Estimates, from a fitted model

For each compound: ML-estimated bandgap [eV]; ML-estimated formation enthalpy [eV per atom]; ML-estimated characteristic Debye temperature [kelvin]; ML-estimated volume per atom [Å³]
LiNb2.85Bi4Mo0.15O12 2.88 -2.09 320 13.56
CuO3Ru 0.42 -0.99 430 10.14
As0.13P0.87 0.22 -0.04 300 19.85
CdGd2O4 (I-43d) 4.03 -3.07 330 15.39
Cu3As0.63La0.37S4 1.29 -0.48 310 18.95
Cs3Ta3Sc2O12 4.50 -3.14 320 16.50
MgSrCaAs2 1.62 -1.21 300 26.5
Ba0.9Eu0.1Se 2.77 -2.33 200 34.8
LiSmO2 5.35 -3.16 410 12.99
BeTa2Rb2Se11 1.58 -0.79 160 27.8
NaSi2N2.85O0.15 5.39 -1.31 860 10.75
CsYZnSe2.52S0.48 2.57 -1.66 200 29.2
HPb2Cl5 4.42 -1.10 150 24.1
BaTl0.4Na1.6SnS4 2.71 -1.30 220 26.2
Rb2Ga2Se6Ge 2.27 -0.93 170 29.6
tantalum(V) iodide (TaI5) 1.34 -0.47 99 38.6